Rough figures, taken from calculations and perturbed at random.

Going by approximate HSE06, the binding energy (positive if they attract) (between neutral defects) for the Sn_{Hf}–Cu_{i} pair in monoclinic HfO2 should be 0.51 eV.
The approximate HSE06 number for the binding energy (positive if they attract) (between neutral defects) of Sc on Ga's site next to interstitial Be in wurtzite GaN (P63mc) is about 0.8 eV.
Here the binding energy (positive if they attract) (between neutral defects) for the Al_{Hf}–H_{i} pair in monoclinic HfO2 is given by approximate HSE06 as 5.01 eV.
For the binding energy (positive if they attract) (between neutral defects) of the Ta_{Zr}–v_{O} pair in monoclinic ZrO2, approximate HSE06 yields about 1.06 eV.
For the C_{O}–Sr_{Hf} pair in HfZrO4 (Pc, an ordered alloy), the approximate HSE06 binding energy (positive if they attract) (between neutral defects) is about 5.0 eV.
Estimated binding energy (positive if they attract) (between neutral defects) for the Be_{Si}–Cl_{C} pair in 4H-SiC (approximate HSE06): 7.0 eV.
The entry for the La_{Hf}–Cu_{i} pair in monoclinic HfO2 records the approximate HSE06 binding energy (positive if they attract) (between neutral defects) as about 4.4 eV.
The short answer is that the approximate HSE06 binding energy (positive if they attract) (between neutral defects) for the C_{Si}–F_{O} pair in low quartz (SiO2) (remark: the host may rearrange around F_O(0)) is about 2.8 eV.
For the binding energy (positive if they attract) (between neutral defects) of the Ga_{Zn}–v_{O} pair in InGaZnO4 (P2/m, an ordered alloy), approximate HSE06 yields about 0.11 eV.
The binding energy (positive if they attract) (between neutral defects) obtained with approximate HSE06 for the C_{O}–Ta_{Hf} pair in baddeleyite-type HfO2 is about 2.90 eV.
Approximate HSE06 | Ti on Al's site next to Y on Al's site in wurtzite AlN (P63mc) | binding energy (positive if they attract) (between neutral defects) | about -0.14 eV
For the Ga_{Si}–Sn_{Si} pair in diamond cubic Si, the binding energy (positive if they attract) (between neutral defects) expected from approximate HSE06 is 0.6 eV.
The binding energy (positive if they attract) (between neutral defects) that approximate HSE06 assigns to the Au_{Si}–Ga_{Si} pair in diamond cubic Si (Fd-3m) is 1.5 eV.
[approximate HSE06] The binding energy (positive if they attract) (between neutral defects) for Ga on Si's site next to interstitial Na in diamond cubic Si (Fd-3m) is 1.7 eV.
Next is the Sn_{Hf}–W_{Hf} pair in baddeleyite-type HfO2, where approximate HSE06 puts the binding energy (positive if they attract) (between neutral defects) at -0.2 eV.
